| compound | symmetry | theory | result |
|---|---|---|---|
| cesium scandium oxide (CsScO2) | C2/c | ML-r²SCAN | valence-band hole effective mass 4.6 m_0 |
| sodium indium oxide (Na4In2O5) | P-1 | ML-r²SCAN | estimated bandgap 2.14 eV |